Estimates from a network trained on simulations for possibly hypothetical materials (not calculations):

SrIr2BiGa in P4/nmm / ML-r2SCAN / formation energy with SOC -0.37 eV per atom
Nb (110)/RuO2 (101) stack / ML-r2SCAN+rVV10 / interface spacing 1.14 Å
DyZr2MnB5 in P-43m, no. 215 / ML-r2SCAN (remark: 4f moments left out) / absolute DOS spin polarization at E_F 0.4 %
AgYF6 in P-1 / ML-r2SCAN shifted to the HSE06 gap / Abbe number 10.8
Y21HfSn16Rh2Au28 in P-31m, no. 162 / ML-r2SCAN / interband ε_2 at 1.25 eV 26.4
NaLaS2 in R-3m, no. 166 / ML-r2SCAN / stiffness matrix element C33 58 GPa
interface between WIr and Si (100) / ML-r2SCAN with HSE06 band edges (remark: this method failed a lab check) / Φ_Bp 0.49 eV
TlRb(SeH)2 in Pm / ML-r2SCAN+rVV10 / hole DOS effective mass 1.14 mₑ
Sb2O5 in C2/c, no. 15 / ML-r2SCAN / vibrational free energy at 50 K 74.7 meV/atom
Zn2Te3O8 in C2/c, C on O's site / ML-r2SCAN with HSE06 band edges (remark: further charges may be stable) / (0/−1) level's depth below the conduction band minimum 2.29 eV
ordered SnTe0.2Se0.8 in C2/m, no. 12 / ML-r2SCAN+rVV10 / elastic anisotropy (universal index) 2.52
Ti3Zr2C4 in C2/m / ML-r2SCAN / vibrational free energy at 1000 K -176 meV/atom